CeAlSe in No. 129
functional: ML-r2SCAN+rVV10
Drude plasma energy ħΩ_p: 2.78 eV

Ba<sub>3</sub>Al<sub>2</sub>Pt<sub>2</sub> in No. 71
functional: ML-DFT (r2SCAN)
Drude plasma energy ħΩ_p: 2.86 eV

Zr<sub>27</sub>Nb<sub>17</sub>Ru<sub>3</sub>O<sub>25</sub> in No. 58
functional: ML-DFT (r2SCAN)
Drude plasma energy ħΩ_p: 2.50 eV

Ca<sub>4</sub>Y<sub>4</sub>In<sub>3</sub>Ga<sub>6</sub> in No. 25
functional: ML-DFT (r2SCAN)
Drude plasma energy ħΩ_p: 2.54 eV

Zr<sub>4</sub>Al<sub>2</sub>GaSi in No. 187
functional: ML-DFT (r2SCAN)
Drude plasma energy ħΩ_p: 3.38 eV

YIr3Si2 in Imma
functional: ML-DFT (r2SCAN)
Drude plasma energy ħΩ_p: 3.39 eV

ZrTi4Si2 in Pnnm
functional: ML-DFT (r2SCAN)
Drude plasma energy ħΩ_p: 2.31 eV

MoSi<sub>3</sub> in No. 11
functional: ML-DFT (r2SCAN)
Drude plasma energy ħΩ_p: 1.75 eV

Hf3Pt2Ga6 in Pmmn
functional: ML-DFT (r2SCAN)
Drude plasma energy ħΩ_p: 2.91 eV

Cu<sub>3</sub>Co<sub>3</sub>O<sub>8</sub> in No. 166
functional: ML-DFT (r2SCAN)
Drude plasma energy ħΩ_p: 1.27 eV

Mg<sub>2</sub>IrAg<sub>2</sub> in No. 139
functional: ML-DFT (r2SCAN)
Drude plasma energy ħΩ_p: 6.03 eV

Tm<sub>2</sub>Ag<sub>2</sub>In in No. 10
functional: ML-DFT (r2SCAN)
Drude plasma energy ħΩ_p: 3.75 eV

CaRuRhP<sub>2</sub> in No. 119
functional: ML-DFT (r2SCAN)
Drude plasma energy ħΩ_p: 3.77 eV

MgPd<sub>3</sub>Au<sub>4</sub> in No. 1
functional: ML-DFT (r2SCAN)
Drude plasma energy ħΩ_p: 5.18 eV

Li<sub>3</sub>ZrIr<sub>4</sub> in No. 189
functional: ML-DFT (r2SCAN)
Drude plasma energy ħΩ_p: 5.77 eV

La<sub>3</sub>NiSn<sub>3</sub> in No. 166
functional: ML-DFT (r2SCAN)
Drude plasma energy ħΩ_p: 1.86 eV

TaPd15Sn4 in P4/mmm
functional: ML-DFT (r2SCAN)
Drude plasma energy ħΩ_p: 2.15 eV

SrLa<sub>2</sub>Cu<sub>6</sub>Pt<sub>3</sub> in No. 166
functional: ML-DFT (r2SCAN)
Drude plasma energy ħΩ_p: 3.48 eV

La<sub>5</sub>CoGa<sub>2</sub> in No. 55
functional: ML-DFT (r2SCAN)
Drude plasma energy ħΩ_p: 1.99 eV

MgZr<sub>6</sub>Bi<sub>2</sub> in No. 189
functional: ML-DFT (r2SCAN)
Drude plasma energy ħΩ_p: 2.08 eV

Ra<sub>3</sub>Sc<sub>2</sub>OsO<sub>9</sub> in No. 164
functional: ML-DFT (r2SCAN)
Drude plasma energy ħΩ_p: 0.98 eV

Ca<sub>2</sub>Pt<sub>4</sub>CuSi<sub>3</sub> in No. 115
functional: ML-DFT (r2SCAN)
Drude plasma energy ħΩ_p: 4.58 eV

Sc<sub>4</sub>CuPd<sub>3</sub> in No. 166
functional: ML-DFT (r2SCAN)
Drude plasma energy ħΩ_p: 5.48 eV

Hf2Th3CoSb3N2 in P63/mmc
functional: ML-DFT (r2SCAN)
Drude plasma energy ħΩ_p: 2.20 eV

Sr5AlSnAu6 in Pm
functional: ML-DFT (r2SCAN)
Drude plasma energy ħΩ_p: 2.88 eV

ThNb3Ga4Si4 in P1
functional: ML-DFT (r2SCAN)
Drude plasma energy ħΩ_p: 2.67 eV

La<sub>3</sub>AlGa<sub>4</sub>Pt in No. 166
functional: ML-DFT (r2SCAN)
Drude plasma energy ħΩ_p: 2.74 eV

AlV<sub>3</sub>CoTe<sub>6</sub>S<sub>2</sub> in No. 216
functional: ML-DFT (r2SCAN)
Drude plasma energy ħΩ_p: 0.55 eV

Pt<sub>3</sub>As in No. 67
functional: ML-r2SCAN, from the Fermi surface
average plasma frequency ω<sub>p</sub>: 3.27 eV

SrLaPd2Zn4 in P4/mmm
functional: ML-DFT (r2SCAN)
Drude plasma energy ħΩ_p: 4.51 eV

BaCu<sub>2</sub>Ga<sub>2</sub>Sn in No. 63
functional: ML-DFT (r2SCAN)
Drude plasma energy ħΩ_p: 3.56 eV

NiAgIn4 in P4/mmm
functional: ML-DFT (r2SCAN)
Drude plasma energy ħΩ_p: 7.03 eV